We used a machine-learned model to estimate what the named method would give for every value below; these are not calculations or measurements. Some random noise has been added.

Modelling In occupying one Ge site at an interface site in the scandium (hcp)/germanium(110) stack (remark: an idealized interface) with surrogate r2SCAN meta-GGA, one finds that the segregation energy (best interface site versus semiconductor bulk, negative values favour pile-up) is -0.92 eV.
Method: surrogate r2SCAN meta-GGA; property: bulk-to-interface transfer energy (dopant energy at the best interface site minus that in the semiconductor); structure: substitutional As at the junction of cobalt disilicide (fluorite type) and germanium(111) (remark: an idealized interface); value: -1.24 eV.
In this work, the interface segregation energy (referenced to the dopant inside the semiconductor, negative if the best interface site attracts it) for Cl at an interstitial site located at the silicon(001)/ScNiSi boundary (remark: an idealized interface) at the surrogate r2SCAN meta-GGA level is -4.3 eV.
We report the surrogate r2SCAN meta-GGA dopant segregation energy (best interface site relative to the semiconductor interior, negative if the interface is preferred) for one Co atom in an interstitial position sitting between the indium film and the germanium(110) surface (remark: an idealized interface) as -2.5 eV.
The surrogate r2SCAN meta-GGA result for the segregation energy (final minus initial energy as the dopant leaves the semiconductor interior for the best interface site) of Be at a site normally held by Si at the silicon(111) face beneath a layer of tin (white tin) (remark: an idealized interface) is -1.2 eV.
Surrogate r2SCAN meta-GGA predicts the segregation energy for the Pt_i defect at the bismuth/germanium(111) interface (remark: an idealized interface) to be -1.36 eV.
We report the surrogate r2SCAN meta-GGA segregation energy (negative when the best interface site is more stable than a site inside the semiconductor) for an interface between nickel monoboride and silicon(110) containing interstitial O (remark: an idealized interface) as -1.48 eV.
With surrogate r2SCAN meta-GGA, the best-site segregation energy (interface minus semiconductor interior) for the Si_Ge substitutional defect at the interface of germanium(110) with an overlayer of Sr₅Ge₃ (remark: an idealized interface) is -0.3 eV.
The surrogate r2SCAN meta-GGA segregation energy (energy change on moving the dopant from inside the semiconductor to its most stable interface site) for substitutional Si on the Ge site where hafnium oxide meets germanium(001) (remark: an idealized interface; a learned potential made the glass) is -1.8 eV.
For a system consisting of one Hf atom in an interstitial position at the interface of silicon(111) with an overlayer of lithium (bcc) (remark: an idealized interface), the surrogate r2SCAN meta-GGA segregation energy (negative when the best interface site is more stable than a site inside the semiconductor) is -0.6 eV.
Turning to interstitial Na at the buried interface of vanadium digermanide-covered silicon(110) (remark: an idealized interface), the surrogate r2SCAN meta-GGA bulk-to-interface transfer energy (dopant energy at the best interface site minus that in the semiconductor) amounts to -1.68 eV.
Based on surrogate r2SCAN meta-GGA, the minimum segregation energy (interface minus semiconductor interior, at the most favourable site) for a single P atom replacing Si at the buried interface of pentatitanium trisilicide-covered SiGe(001) (remark: an idealized interface) is estimated at -2.0 eV.
Evaluating the segregation energy for Be at a site normally held by Si at the interface that silicon(110) forms with Rh₂Sb (remark: an idealized interface) with surrogate r2SCAN meta-GGA gives -1.6 eV.
If you need the segregation energy for Ga on a host lattice site at the junction of ScNi₂Ga (relaxed from COD 1523490) and silicon(111) (remark: an idealized interface), surrogate r2SCAN meta-GGA gives about -1.4 eV.
The interfacial dopant segregation energy obtained with surrogate r2SCAN meta-GGA for a single C interstitial at the interface between molybdenum and silicon(110) (remark: an idealized interface) is -2.3 eV.
Checked the surrogate r2SCAN meta-GGA minimum segregation energy (interface minus semiconductor interior, at the most favourable site) for a substitutional Te atom in the interfacial region of ScIr/silicon(111) (remark: an idealized interface) and got -2.1 eV.
